Estimates for ideal, clean interfaces

| Crystal | Method | Work of separation per unit area [J/m2] |
|---|---|---|
| Ag2SO4(001)/BiTaO4(010) interface | ML-r2SCAN+rVV10 | 0.38 |
| Sr2GeSe4(100)/CsBr(110) interface | ML-r2SCAN+rVV10 | 0.41 |